{"formula": "orthorhombic BiF6Ga", "sg": "Cmmm", "case": "F-site Cl", "xc": "ML-DFT-HSE06", "remark": "further charges may be stable", "(0/-1) thermodynamic transition level above the valence band edge [eV]": 4.92}
{"formula": "tetragonal Al2CrO6", "sg": "P4_2/mnm", "case": "Cr-site P", "xc": "ML-DD-RSH-CAM", "remark": "further charges may be stable", "(0/-1) thermodynamic transition level above the valence band edge [eV]": 1.61}
{"formula": "BaP8", "sg": "P-1", "case": "Ga on P's site", "xc": "ML-r2SCAN with HSE06 band edges", "remark": "further charges may be stable", "(0/-1) thermodynamic transition level above the valence band edge [eV]": 0.68}
{"formula": "TaOF3", "sg": "I4/m", "case": "interstitial F", "xc": "ML-DFT-HSE06", "remark": "further charges may be stable", "(0/-1) thermodynamic transition level above the valence band edge [eV]": 2.20}
{"formula": "CsRbAc2Te4", "sg": "Fm-3m", "case": "Ac on Rb's site", "xc": "ML-r2SCAN with HSE06 band edges", "remark": "further charges may be stable", "(0/-1) thermodynamic transition level above the valence band edge [eV]": 2.66}
{"formula": "rhombohedral SSeZn2", "sg": "R3m", "case": "Zn-site Au", "xc": "ML-r2SCAN with HSE06 band edges", "remark": "further charges may be stable", "(0/-1) thermodynamic transition level above the valence band edge [eV]": 0.87}
{"formula": "monoclinic S3SeSi2", "sg": "Cm", "case": "Se vacancy defect", "xc": "ML-DD-RSH-CAM", "remark": "further charges may be stable", "(0/-1) thermodynamic transition level above the valence band edge [eV]": 3.98}
{"formula": "orthorhombic AlAuTe2", "sg": "Ibam", "case": "Al-site Sm", "xc": "ML-DFT-HSE06", "remark": "further charges may be stable; 4f levels left out", "(0/-1) thermodynamic transition level above the valence band edge [eV]": 1.64}
{"formula": "trigonal As4Cu2Mg2Sr3", "sg": "P-3m1", "case": "Mg-site Ru", "xc": "ML-DFT-HSE06", "remark": "further charges may be stable", "(0/-1) thermodynamic transition level above the valence band edge [eV]": 0.44}
{"formula": "orthorhombic CdCu2GeS2Se2", "sg": "Fmm2", "case": "S-site As", "xc": "ML-r2SCAN with HSE06 band edges", "remark": "further charges may be stable", "(0/-1) thermodynamic transition level above the valence band edge [eV]": 0.51}
{"formula": "YCuHfS4", "sg": "Imma", "case": "Y vacancy", "xc": "ML-DFT-HSE06", "remark": "further charges may be stable", "(0/-1) thermodynamic transition level above the valence band edge [eV]": 0.24}
{"formula": "Ho(SeO3)F", "sg": "P21/c", "case": "F vacancy", "xc": "ML-DFT-HSE06", "remark": "further charges may be stable; 4f levels left out", "(0/-1) thermodynamic transition level above the valence band edge [eV]": 5.08}
{"formula": "cubic BeO4Zn3", "sg": "P-43m", "case": "O-site N", "xc": "ML-r2SCAN+rVV10 with HSE06 band edges", "remark": "further charges may be stable", "(0/-1) thermodynamic transition level above the valence band edge [eV]": 1.95}
{"formula": "monoclinic AcO4Ta", "sg": "P2_1/c", "case": "Ta vacancy defect", "xc": "ML-DFT-HSE06", "remark": "further charges may be stable", "(0/-1) thermodynamic transition level above the valence band edge [eV]": 1.75}
{"formula": "triclinic InS5TaTl2", "sg": "P-1", "case": "Tl-site Mg", "xc": "ML-DFT-HSE06", "remark": "further charges may be stable", "(0/-1) thermodynamic transition level above the valence band edge [eV]": 1.47}
{"formula": "orthorhombic Al3GaN4", "sg": "Pmn2_1", "case": "N-site Si", "xc": "ML-DFT-HSE06", "remark": "further charges may be stable", "(0/-1) thermodynamic transition level above the valence band edge [eV]": 2.89}
{"formula": "monoclinic Ag2Ga2S3Se", "sg": "C2", "case": "Se-site O", "xc": "ML-DFT-HSE06", "remark": "further charges may be stable", "(0/-1) thermodynamic transition level above the valence band edge [eV]": 2.08}
{"formula": "BeSiP2", "sg": "I-42d", "case": "P on Si's site", "xc": "ML-DFT-HSE06", "remark": "further charges may be stable", "(0/-1) thermodynamic transition level above the valence band edge [eV]": 2.04}
{"formula": "triclinic KLi4NbO5", "sg": "P-1", "case": "O-site N", "xc": "ML-r2SCAN with HSE06 band edges", "remark": "further charges may be stable", "(0/-1) thermodynamic transition level above the valence band edge [eV]": 1.95}
{"formula": "orthorhombic CuHS3Zr", "sg": "Cmcm", "case": "Zr-site Nb", "xc": "ML-DFT-HSE06", "remark": "further charges may be stable", "(0/-1) thermodynamic transition level above the valence band edge [eV]": 1.39}
{"formula": "tetragonal Ag2GeS4Zn", "sg": "I-4", "case": "Ge-site Al", "xc": "ML-r2SCAN with HSE06 band edges", "remark": "further charges may be stable", "(0/-1) thermodynamic transition level above the valence band edge [eV]": 0.15}
{"formula": "Mg2O(CN2)", "sg": "P4/mmm", "case": "interstitial H", "xc": "ML-DFT-HSE06", "remark": "further charges may be stable", "(0/-1) thermodynamic transition level above the valence band edge [eV]": 2.68}
{"formula": "monoclinic stannic selenide (SnSe2)", "sg": "P2_1/c", "case": "Sn-site Zn", "xc": "ML-DFT-HSE06", "remark": "further charges may be stable", "(0/-1) thermodynamic transition level above the valence band edge [eV]": 0.91}
{"formula": "monoclinic As12Sb8Se27Te9", "sg": "P2_1/c", "case": "Se vacancy defect", "xc": "ML-r2SCAN+rVV10 with HSE06 band edges", "remark": "further charges may be stable", "(0/-1) thermodynamic transition level above the valence band edge [eV]": 0.70}
{"formula": "orthorhombic AgCrS3Sn", "sg": "Cmcm", "case": "S-site N", "xc": "ML-r2SCAN with HSE06 band edges", "remark": "further charges may be stable", "(0/-1) thermodynamic transition level above the valence band edge [eV]": 0.06}
{"formula": "orthorhombic zinc monoantimonide (ZnSb)", "sg": "Pbca", "case": "Sb-site C", "xc": "ML-r2SCAN with HSE06 band edges", "remark": "further charges may be stable", "(0/-1) thermodynamic transition level above the valence band edge [eV]": 0.00}
{"formula": "MgCdZnS3", "sg": "Cc", "case": "Zn on Mg's site", "xc": "ML-DFT-HSE06", "remark": "further charges may be stable", "(0/-1) thermodynamic transition level above the valence band edge [eV]": 3.58}
{"formula": "tetragonal arsenic anhydride", "case": "As-site Si", "xc": "ML-DD-RSH-CAM", "remark": "further charges may be stable", "(0/-1) thermodynamic transition level above the valence band edge [eV]": 2.13}
{"formula": "monoclinic AlGePSr2", "sg": "P2_1/m", "case": "Sr-site Li", "xc": "ML-DFT-HSE06", "remark": "further charges may be stable", "(0/-1) thermodynamic transition level above the valence band edge [eV]": 0.00}
{"formula": "triclinic calcium metagermanate (CaGeO3)", "sg": "P-1", "case": "Ge vacancy defect", "xc": "ML-DFT-HSE06", "remark": "further charges may be stable", "(0/-1) thermodynamic transition level above the valence band edge [eV]": 2.63}
{"formula": "orthorhombic magnesium silicon nitride (MgSiN2)", "sg": "Pna2_1", "case": "Si on the Mg site", "xc": "ML-DD-RSH-CAM", "remark": "further charges may be stable", "(0/-1) thermodynamic transition level above the valence band edge [eV]": 5.54}
{"formula": "orthorhombic divanadium pentoxide (V2O5)", "sg": "Pnma", "case": "vanadium vacancy defect", "xc": "ML-DFT-HSE06", "remark": "further charges may be stable", "(0/-1) thermodynamic transition level above the valence band edge [eV]": 1.94}